Estimates, from a fitted model

For each compound: ML-estimated melting temperature T_m [kelvin]; ML-estimated shear modulus [GPa]; ML-estimated volume per atom V₀ [Å³]; ML-estimated Debye temperature θ_D [K]
CoAlF6 1017, 45.4, 11.4, 470
Ca3Pt3SeO11 1498, 43.2, 13.0, 340
Bi7S6Cl9 781, 14.9, 26, 170
TlH 379, 7.6, 19.1, 110
Zn2Ge 789, 36.2, 18.0, 320
Co3Mn2Te2 1261, 42.1, 15.9, 270
Au3TiK3I12Br4 551, 5.5, 38, 100
HgRh2Br8 596, 9.4, 28, 130
Sn2AsP0.15I2.85O2 (Cmcm) 695, 10.1, 29, 140
MgPt7 1897, 81, 14.9, 260
CaPd3 1591, 41.9, 17.0, 260
Si3F8 305, 8.9, 15.7, 250
P3Pt7 1362, 35.4, 15.0, 200
AlCa2HN2 1556, 58, 13.6, 560
orthorhombic EuP2O4 (Pbcn, orthorhombic) 1072, 24.9, 15.2, 320
InAsO3 1139, 26.1, 14.6, 290